Estimated by a model fitted to DFT

According to estimated HSE06, substitutional Zr on the Mg site next to substitutional Li on the Mg site in rock-salt MgO has a binding energy (positive if they attract) (between neutral defects) of 5.78 eV.
According to ML-predicted HSE06, the first-neighbour pair formed by Mg substituting for Ga and an interstitial Be atom in β-Ga2O3 in C2/m has an energy lowering upon pairing, Mg_Ga(-1) + Be_i(+2) → Mg_Ga–Be_i(+1) of 1.16 eV.
At the surrogate HSE06 level, the Mg_In-W_In complex in InGaZnO4 in P2/m (an ordered alloy) shows a complex binding energy for total charge +2 of 1.13 eV.
At the ML-estimated HSE06 level, Ca at a Hf site paired with Te substituting for O in monoclinic HfO2 in P21/c shows an energy gain upon Ca_Hf(-2) + Te_O(+2) → Ca_Hf–Te_O(0) of 1.89 eV.
According to ML-predicted HSE06, the O_i defect and the V_Zn defect on neighbouring sites in wurtzite ZnO has a charge-conserving binding energy for v_Zn(+1) + O_i(+1) → v_Zn–O_i(+2) of 2.39 eV.
According to estimated HSE06, a La_B substitution beside Ga in place of one B atom in bulk hexagonal BN has a binding energy (positive if they attract) (Ga_B(0) + La_B(+2) → Ga_B–La_B(+2)) of 0.81 eV.
According to surrogate HSE06, a complex of phosphorus in place of one silicon atom and zinc at a carbon site in 4H-SiC has a binding energy with pair and constituents neutral of 3.48 eV.
At the ML-estimated HSE06 level, an interstitial C atom and the Be_Al substitutional defect side by side in α-Al2O3 shows a pair binding energy at total charge -1 of 0.83 eV.
At the ML-estimated HSE06 level, a nearest-neighbor pair of substitutional Sr on the Ga sublattice and Mg replacing a Ga atom in zinc-blende GaAs in F-43m shows a binding energy in the neutral charge state of 0.41 eV.
At the ML-HSE06 level, a complex of Li in place of one Al atom and an extra, interstitial N atom in 2H-AlN shows a pair binding energy (Li_Al(-2) + N_i(-1) → Li_Al–N_i(-3)) of -0.77 eV.
According to ML-predicted HSE06, the F_O-Sc_Si pair in alpha-quartz SiO2 in P3221 has a fixed-charge binding energy (q = 0) of 2.47 eV.
According to ML-predicted HSE06, the F_O-Co_i complex in hexagonal La2O3 has a binding energy for F_O(+1) + Co_i(+1) → F_O–Co_i(+2) of -0.04 eV.